Estimates from a network trained on simulations for real and hypothetical materials (not first-principles results).

When Li8Mn3Si4O15 [Cm] is calculated with ML-r2SCAN+U+rVV10, the m_h is 19.7 m0.
When Y3Na3Rb4As2F28 [No. 14] is calculated with ML-r²SCAN, the m_h is 40 m0.
When PaO5P [No. 15] is calculated with ML-r²SCAN, the m_h is 2.59 m0.
When Sn12H17ClN3O6 [No. 43] is calculated with ML-r2SCAN+rVV10, the m_h is 3.16 m0.
When TiGaInF6 [No. 5] is calculated with ML-r2SCAN+U, the m_h is 1.87 m0.
When TiBiYO6 [No. 149] is calculated with ML-r2SCAN+rVV10, the m_h is 4.5 m0.
We ran ML-r²SCAN on Ta4Mg5O15 [No. 152] and found that its m_h is 5.8 m0.
When C2H2CuN3 [No. 2] is calculated with ML-r2SCAN+rVV10, the m_h is 3.8 m0.
When FeCuPb2Ca2O6 [No. 30] is calculated with ML-r2SCAN+U, the m_h is 0.79 m0.
When SnGeF6 [No. 148] is calculated with ML-r²SCAN, the m_h is 2.58 m0.
We ran ML-r2SCAN+rVV10 on BiLaRb3SbSe6 [No. 8] and found that its m_h is 1.25 m0.
When Cs2Mn2AsP [Pnma] is calculated with ML-r2SCAN+rVV10, the m_h is 1.46 m0.